Approximate values from a learned model for materials that may not exist.

ML-r2SCAN with HSE06's shift predicts that amorphous Si65Bi19P12B4 oxide (remark: a learned potential made the glass; this method failed a lab check) has a predicted Tauc gap of 5.02 eV. ML-r2SCAN meta-GGA gives LiLuW2O8 (lithium lutetium tungsten oxide) in P2/c, no. 13 (300 K) an isotopically pure lattice thermal conductivity of 2.00 W/(m K). ML-r2SCAN with HSE06 band edges predicts that a Si-for-Bi substitution in orthorhombic SrBi2Nb2O9 (in the growth regime where the defect forms most readily) (remark: further charges may be stable) has a formation energy with Fermi level in mid gap of 1.18 eV. ML-r2SCAN meta-GGA gives amorphous N44Ta38C18 at 3.084 g/cm³ (remark: a learned potential made the glass) a static dielectric constant of 15.4. ML-r2SCAN+rVV10 predicts that amorphous zirconium titanium germanium scandium oxide (Ti/(Zr+Ti+Ge+Sc) = 0.21, Ge/(Zr+Ti+Ge+Sc) = 0.16, Sc/(Zr+Ti+Ge+Sc) = 0.07) (remark: a learned potential made the glass) has a formation energy of -3.29 eV/atom. ML-r2SCAN meta-GGA predicts that the (120) surface of WTc2Ru5 in Amm2 has a surface energy of 3.07 J/m2. ML-r2SCAN+rVV10 with HSE06 band edges gives LaPO4 (010) (monazite structure) with a RuAl (110) overlayer an electron barrier of 3.46 eV. ML-r2SCAN meta-GGA gives Ba2CuGe6 (barium copper germanide) in Amm2, no. 38 a plasma frequency of 4.14 eV. ML-r2SCAN+rVV10 gives amorphous AlHfSiLaON (30.7 at.% Al, 4.1 at.% Hf, 3.3 at.% Si, 3.3 at.% La, 43.9 at.% O and 14.6 at.% N) (remark: a learned potential made the glass) a density of 4.27 g/cm³. ML-r2SCAN+rVV10 gives PbCl2 (001) covered by TiAlN2 (001) [rock salt (100)] (remark: this method failed a lab check) a work of separation of 0.95 J/m². ML-r2SCAN+rVV10 gives NaGa(BO3)F in P-6 a hole mass of 5.1 m_e. ML-r2SCAN meta-GGA predicts that a neutral vacant Si site in Li5Si2B12 in P-1, no. 2 (under silicon-rich conditions) has a formation energy of 2.50 eV. ML-r2SCAN with hybrid band edges gives amorphous Ga0.7La0.3O1.29N0.14 on Si (remark: a learned potential made the glass; this method failed a lab check) an electron barrier of 0.53 eV. ML-r2SCAN meta-GGA gives Zr2Nb3Ge4 (zirconium niobium germanide) in P2_1/c, no. 14 a resistivity at 300 K of 48 μΩ cm. ML-r2SCAN+rVV10 predicts that CaZnSn2AsP3 in P1 has a bulk modulus of 53 GPa. ML-GGA-PBEsol predicts that the (201) surface of V2ReCo in P4/mmm has a work function of 4.36 eV. ML-r2SCAN meta-GGA gives PrIn3Cu4Au intermetallic in P4/mmm, no. 123 (remark: 4f levels left out) a predicted band gap of 0.00 eV. ML-r2SCAN+rVV10 predicts that the (112) surface of LiBa6ScTe4S6 in P-1 has an ionization potential of 4.04 eV. ML-HSE06 + spin-orbit coupling predicts that InP0.6875Sb0.3125/Hg0.375Zn0.625S0.5Te0.5 on GaSb(001) (remark: this method failed a lab check) has a hole barrier from the first layer into the second of 0.27 eV. ML-r2SCAN with HSE06 band edges gives N on O's site in Ba4PtTi2O10 in Cmce (remark: further charges may be stable) a transition level above valence band (+1/0) of 1.04 eV. an ML model of a dielectric-dependent hybrid + spin-orbit coupling predicts that the Sr0.5Pb0.5SnO3–NaSbO3 heterointerface on GdScO3(001) (remark: this method failed a lab check) has a hole barrier from the first layer into the second of 1.25 eV. ML-HSE06 hybrid DFT gives the (031) surface of Sc2NiS4 in Pnma (from the bulk band edges) an ionization potential of 6.50 eV. ML-r2SCAN meta-GGA predicts that the Co4Ni8Ag2AsO22 (100) surface in Amm2, no. 38 has a surface energy of 1.06 J/m2. ML-r2SCAN meta-GGA predicts that amorphous Si31Te42Se27 (remark: a learned potential made the glass) has a static dielectric constant of 8.5. ML-r2SCAN meta-GGA predicts that LaPd2 intermetallic in Cmcm, no. 63 has a mean linear thermal expansion at 300 K of 13.1 ppm/K. ML-HSE06 + spin-orbit coupling gives the In0.0625Al0.875Ga0.0625N–GaN heterointerface on AlN(10−10) (remark: this method failed a lab check) a hole barrier from the first layer into the second of -0.72 eV. ML-r2SCAN+D4 predicts that the (001) surface of InOBr in P4/nmm has an ionization potential of 7.41 eV. ML-r2SCAN meta-GGA predicts that Fe2Rh9Cu intermetallic in Fmm2, no. 42 has a plasma frequency of 3.57 eV. ML-r2SCAN+rVV10 predicts that F-43m BeTe(110) on F-43m CdS(111)B, fit 3 (remark: this method failed a lab check) has a work of separation of 0.65 J/m². ML-r2SCAN meta-GGA gives TaRh2Cu intermetallic in Cm, no. 8 a formation energy of -0.42 eV/atom. ML-G0W0 with spin-orbit coupling predicts that YScTe3 in C2/m has a predicted band gap of 1.03 eV. ML-r2SCAN meta-GGA gives Sc4IrInGa2 intermetallic in R-3m, no. 166 a shear modulus of 39.6 GPa.